# Learned estimates of DFT results

According to an ML model of the study of a defect (r2SCAN, against HSE06's band edges, with one trapped carrier's self-interaction removed), interstitial H in Ba2CdO3 [P-1] (remark: further charges may be stable) has a ΔHf of the defect at EF = E_VBM + Eg/2 in its most favorable growth limit of 0.19 eV.